Task: estimate the ML-r2SCAN result for orthorhombic YPtSb$_{3}$ in Pbcm, No. 57.
Answer: formation energy from the elements -0.72 eV/atom